A fitted model's guesses for known or invented materials (not simulated directly).

Calculations on In31AsTe32S16 (Cm) with ML-HSEsol yield an enthalpy of formation of -0.4 eV atom⁻¹.

With ML-HSE06 + spin-orbit coupling, we obtain for AlxGa1−xAs (x = 0.375)/GaAs on a (110) InP substrate (remark: this method failed a lab check) a CBM of the second layer relative to the first layer of -0.3 eV.